Task: estimate the ML-DFT-r2SCAN result for a (321)-oriented Mg12Zn3TcTe16 surface [#217].
Answer: E_surf 0.46 J m-2

Q: What does ML-r2SCAN+rVV10 with HSE06 band edges give for Dy on Zn's site in Zn3AgAsSeS4 [P-1] (remark: further charges may be stable; 4f levels left out)?
A: The (−/0) thermodynamic transition level above the valence band edge is 1.87 eV.